README: all listed values are machine-learned estimates of what the stated method would give and should not be cited as calculations or measurements. Some random noise has been added.

Density functional theory with ML-HSE06 puts the neutral-state binding energy for the nearest-neighbour pair of the Fe_Mo substitutional defect and one Al atom adsorbed on the sheet in monolayer MoS2 at about 2.68 eV.
According to ML-HSE06, the defect-pair binding energy (all species neutral, positive for attraction) for vanadium substituting for Ga and substitutional Te on the As site in adjacent positions in the GaAs (F-43m) lattice equals 0.8 eV.
The predicted defect binding energy (pair and separate parts all uncharged, positive means bound) for a complex of Y substituting for Si and an empty O lattice site at nearest-neighbour separation in orthorhombic Si2N2O, using ML-HSE06, is about 3.68 eV.
For Se on the O sublattice next to Bi on the Al sublattice in LaAlO3 (R-3c), we find the ML-HSE06 defect binding energy (pair and separate parts all uncharged, positive means bound) to be about -0.28 eV.
In ML-HSE06, the defect-defect binding energy associated with the Ag interstitial next to a single B interstitial in hexagonal La2O3 (remark: all defects neutral) is 1.9 eV.
For the As_S substitutional defect paired with C at an interstitial site at nearest-neighbour distance in MoS2 (P63/mmc) (remark: all defects neutral), the ML-HSE06 defect-pair binding energy is about 0.8 eV.
This section concerns Cd at a site normally held by Ce with an interstitial Na atom as its nearest neighbour in CeO2 (Fm-3m), whose pair dissociation energy (energy needed to split the neutral pair into isolated neutral defects) in ML-HSE06 is 3.4 eV.
The short answer is that the ML-HSE06 defect binding energy (pair and separate parts all uncharged, positive means bound) for monolayer MoS2 containing one S atom adsorbed on the sheet and F substituting for S as nearest neighbours is about 1.5 eV.
Turning to the 1NN complex of substitutional O on the S site with one C atom in place of a host S atom in monolayer WS2, the ML-HSE06 binding energy (separated minus paired, all defects neutral) amounts to about 0.1 eV.
Going by ML-HSE06, the pair binding energy (energy of the isolated neutral defects minus that of the neutral pair) for Ba at a site normally held by Ge immediately neighbouring F on the O sublattice in GeO2 (P42/mnm) should be 4.3 eV.
We consider the Sc_i defect directly beside a single H atom replacing O in ZrSiO4 (I41/amd) (remark: all defects neutral), for which the ML-HSE06 pairwise binding energy is 0.86 eV.
The predicted binding energy (cost of moving the two defects far apart, all species neutral) for the O_N substitutional defect in the first coordination shell of a single Cr atom replacing Al in wurtzite AlN, using ML-HSE06, is 0.38 eV.
